formula & method & remark & Schottky barrier Φn [eV] \\
\hline
interface between ZrNi2Si2 and Si(110), with interfacial In & ML-r²SCAN with HSE06 band edges & this method failed a lab check & 0.50 \\
interface between Zr3Si2 and 4H-SiC(0001) & ML-r²SCAN with HSE06 band edges & this method failed a lab check & 0.97 \\
interface between MgIr2 and Si(100), with interfacial Al & ML-r²SCAN with HSE06 band edges & this method failed a lab check & 0.60 \\
interface between HfRh and ZnO(000-1) & ML-r²SCAN with HSE06 band edges & this method failed a lab check & -0.02 \\
interface between Pt3Sn and Ga2AsP(110) & ML-r²SCAN with HSE06 band edges & this method failed a lab check & 1.10 \\
interface between YSn3 and InAlAs2(110) & ML-r²SCAN with HSE06 band edges & this method failed a lab check & 0.47 \\
interface between Nb3Ga2 and InGaP2(001) & ML-r²SCAN with HSE06 band edges & this method failed a lab check & 0.77 \\
interface between TaPt2 and CdTe(001) & ML-r²SCAN with HSE06 band edges & this method failed a lab check & 0.54 \\
interface between Zr2Pd and BP(110) & ML-r²SCAN with HSE06 band edges & this method failed a lab check & 1.17 \\
interface between PdSi and GaN(000-1) & ML-r²SCAN with HSE06 band edges & this method failed a lab check & 0.78 \\
interface between TiNi2Ga and CdS(10-10) & ML-r²SCAN with HSE06 band edges & this method failed a lab check & 0.11 \\
interface between TaMoN and GaN(10-10) & ML-r²SCAN with HSE06 band edges & this method failed a lab check & 0.66 \\
Pd3Sn on β-Ga2O3(001) & ML-r²SCAN with HSE06 band edges & this method failed a lab check & 1.19 \\
Hf2Ga3 on 4H-SiC(000-1) & ML-r²SCAN with HSE06 band edges & this method failed a lab check & 1.34 \\
interface between YGa2 and Cd2SeTe(110) & ML-r²SCAN with HSE06 band edges & this method failed a lab check & -0.30 \\
MoRh3 on In2AsP(001) & ML-r²SCAN with HSE06 band edges & this method failed a lab check & 0.06 \\
interface between MgAg and 6H-SiC(0001) & ML-r²SCAN with HSE06 band edges & this method failed a lab check & 1.19 \\
interface between Pt2Si and 6H-SiC(000-1) & ML-r²SCAN with HSE06 band edges & this method failed a lab check & 0.95 \\
interface between TiSi2 and AlGaSb2(110) & ML-r²SCAN with HSE06 band edges & this method failed a lab check & 0.40 \\
interface between MoIr and Cd2SeTe(001) & ML-r²SCAN with HSE06 band edges & this method failed a lab check & 0.18 \\
interface between Pt3In and c-BN(110) & ML-r²SCAN with HSE06 band edges & this method failed a lab check & 2.76 \\
interface between LuSi and diamond(100) & ML-r²SCAN with HSE06 band edges & this method failed a lab check & 4.32 \\
interface between AuCu and GaN(000-1) & ML-r²SCAN with HSE06 band edges & this method failed a lab check & 2.30 \\
interface between FeCo2Al and Si(110), with interfacial C & ML-r²SCAN with HSE06 band edges & this method failed a lab check & 0.53 \\
PtGe on 6H-SiC(0001) & ML-r²SCAN with HSE06 band edges & this method failed a lab check & 1.55 \\
interface between Be5Au and BeTe(001) & ML-r²SCAN with HSE06 band edges & this method failed a lab check & 1.61 \\
interface between Hf5Ge3 and diamond(111) & ML-r²SCAN with HSE06 band edges & this method failed a lab check & 4.05 \\
interface between PtAl2 and AlGaAs2(110) & ML-r²SCAN with HSE06 band edges & this method failed a lab check & 0.95 \\
Pt5Ga3 on β-Ga2O3(001) & ML-r²SCAN with HSE06 band edges & this method failed a lab check & 1.02 \\
interface between HfSn and N-terminated diamond(100) & ML-r²SCAN with HSE06 band edges & this method failed a lab check & 3.36 \\
interface between Zr2Ag and 3C-SiC(100) & ML-r²SCAN with HSE06 band edges & this method failed a lab check & 0.26 \\
interface between VSb2 and InGaP2(001) & ML-r²SCAN with HSE06 band edges & this method failed a lab check & 0.93 \\